Surrogate-model predictions

monoclinic HfO2, C_{Hf}–S_{O}
functional: estimated HSE06 hybrid DFT
binding energy of the complex (C_{Hf}^0 + S_{O}^2+ -> (C_{Hf}–S_{O})^2+, energy released on pairing): 3.12 eV